Every entry in this file is a machine-learned estimate of what the listed functional would return, not a calculated or measured result. Some random noise has been added.

The entry for the Na_i defect as a nearest neighbour of a single Cl atom replacing Si in Si records the ML-estimated HSE06 pair binding energy (neutral charge states, negative if unbound) as 1.7 eV.
Within ML-estimated HSE06, the pair stabilization energy (energy saved by combining two neutral defects into a neutral complex) for interstitial Pd with Hf on a host lattice site as its nearest neighbour in silicon comes to 0.81 eV.
As for Fe substituting for Ge with substitutional F on the Ge site as its nearest neighbour in SiGe, ordered as zinc blende (the real alloy is random), the binding energy (drop in energy from two distant neutral defects to one neutral pair) with ML-estimated HSE06 comes out at 1.3 eV.
The ML-estimated HSE06 prediction for the defect-defect binding energy of a pair of adjacent defects in Si comprising a substitutional P atom and Pd on the Si sublattice (remark: all defects neutral) is 2.0 eV.
For the Fe_i defect bound to a vacancy decorated with four Sb on adjacent substitutional sites in silicon, the incremental binding energy (separate cluster and interstitial minus the combined complex, all neutral) expected from ML-estimated HSE06 is 1.2 eV.
This section concerns a single Ni interstitial in the first coordination shell of Mo substituting for Si in Si, whose pair binding energy (neutral charge states, negative if unbound) in ML-estimated HSE06 is 1.5 eV.
What does ML-estimated HSE06 give for the binding energy (cost of moving the two defects far apart, all species neutral) of the 1NN complex of the Cu-on-Ge substitution with Nb on a host lattice site in Ge (Fd-3m)? 1.1 eV.
According to ML-estimated HSE06, the pair stabilization energy (energy saved by combining two neutral defects into a neutral complex) for a single Ru interstitial immediately neighbouring interstitial Ru in Ge (Fd-3m) equals about 0.92 eV.
If you need the pair binding energy (neutral charge states, negative if unbound) for silicon containing the F_Si substitutional defect and one Ag atom in place of a host Si atom as nearest neighbours, ML-estimated HSE06 gives 2.8 eV.
The ML-estimated HSE06 functional places the pair binding strength (energy by which the neutral pair lies below its separate neutral constituents) for one Al atom in place of a host Ge atom as a nearest neighbour of the C_Si substitutional defect in SiGe (F-43m) at 0.73 eV.
